Estimated by a model fitted to DFT

formula; method; remark; result
tantalum(111)/tin(110) interface; surrogate r²SCAN+rVV10; -; ideal work of separation (W_sep) 3.41 J m⁻²
BaAg2(011)/titanium monoboride (001) interface; surrogate r²SCAN+rVV10; -; ideal work of separation (W_sep) 2 J m⁻²
R-3m BaSiF6(11-20) on Immm CsS(101); surrogate r²SCAN+rVV10; -; ideal work of separation (W_sep) 0.27 J m⁻²
I4/mcm CoSn2(100) on Fm-3m RbBr(110); surrogate r²SCAN+rVV10; this method failed a lab check: work of separation; ideal work of separation (W_sep) 0.31 J m⁻²
LaCd(110)/platinum(100) interface; surrogate r²SCAN+rVV10; -; ideal work of separation (W_sep) 4.49 J m⁻²
I-4 InPS4(100) on R-3m Ge4As2Te7(0001); surrogate r²SCAN+rVV10; -; ideal work of separation (W_sep) 0.22 J m⁻²
LaZn(111)/Ti3O(0001) interface; surrogate r²SCAN+rVV10; -; ideal work of separation (W_sep) 2.89 J m⁻²
trigonal germanium dioxide (10-10)/aluminum phosphide (110) interface; surrogate r²SCAN+rVV10; -; ideal work of separation (W_sep) 2.06 J m⁻²
osmium(0001)/magnesium fluoride (101); surrogate r²SCAN+rVV10; this method failed a lab check: a work of adhesion's change between two substrates; separation work 0.71 J m⁻²
I-42d CuGaS2(110) on P63/mmc LiO(11-20); surrogate r²SCAN+rVV10; -; ideal work of separation (W_sep) 0.85 J m⁻²
palladium(001)/YLF(112); surrogate r²SCAN+rVV10; this method failed a lab check: a work of adhesion's change between two substrates; separation work 0.54 J m⁻²
Y5Si3(10-10)/BaNb4O6(100) interface; surrogate r²SCAN+rVV10; -; ideal work of separation (W_sep) 2.54 J m⁻²
Co2MnGa(110)/copper germanium selenide (010) interface; surrogate r²SCAN+rVV10; this method failed a lab check: work of separation; ideal work of separation (W_sep) 2.04 J m⁻²
V3B2(100)/copper(111) interface; surrogate r²SCAN+rVV10; -; ideal work of separation (W_sep) 4.13 J m⁻²
gallium antimonide (110)/LiRhO2(10-14) interface; surrogate r²SCAN+rVV10; -; ideal work of separation (W_sep) 0.96 J m⁻²
Ta2Ni(101)/sodium lutetium sulfide (10-14) interface; surrogate r²SCAN+rVV10; this method failed a lab check: work of separation; ideal work of separation (W_sep) 1.62 J m⁻²